# Values estimated by a neural network

Calculations on In on CdTe(001) with ML-DFT-r2SCAN yield an energy per unit interface area of 0.1 J/m².
Calculations on a Ta3Au/Si(001) stack, with interfacial Be with ML-DFT-r2SCAN yield an energy per unit interface area of 0.7 J/m².
With ML-DFT-r2SCAN, we obtain for TaB on ZnS(001) an energy per unit interface area of 1.7 J/m².
Calculations on a NbCr2/O-terminated diamond(111) stack with ML-DFT-r2SCAN yield an energy per unit interface area of -4.7 J/m².
Calculations on a Pd3B/GaSb(110) stack with ML-DFT-r2SCAN yield an energy per unit interface area of -0.1 J/m².
With ML-DFT-r2SCAN, we obtain for a HfPd3/β-Ga2O3(001) stack an energy per unit interface area of 0.7 J/m².
Calculations on a CaSi2/SiGe(001) stack with ML-DFT-r2SCAN yield an energy per unit interface area of 0.4 J/m².
Calculations on a ScNi2/ZnTe(110) stack with ML-DFT-r2SCAN yield an energy per unit interface area of 0.4 J/m².